Estimates, from a fitted model

Columns: ML-estimated low-frequency dielectric constant; ML-estimated bulk modulus [GPa]; ML-estimated hardness [GPa]; ML-estimated shear modulus [gigapascals]; ML-estimated ΔH_f [eV per atom]
Pt$_{3}$Ag$_{4}$Rb$_{2}$N$_{12}$O$_{24}$ (P2$_{1}$/c) is 6.1 27.9 1.76 12.3 -0.35
Pb$_{2}$Mg$_{3}$EuBa$_{2}$O$_{8}$ is 24.2 92 5.8 51 -2.59
Pr2DyAuO6 is 17.8 147 8.2 63 -2.92
NbTiTbO$_{6}$ is 28.3 151 7.2 69 -3.37
AgBMoWO8 is 13.3 70 4.92 26.2 -1.93
Nb$_{4}$Ti$_{2}$Ba$_{7}$O$_{21}$ is 47.7 131 8.8 77 -3.29
Cs2Ba6Ge3O5 is 16.6 36.3 2.78 18.5 -1.92
Ta$_{2}$V$_{2}$Sr$_{5}$O$_{15}$ is 19.3 92 6.2 48.2 -3.17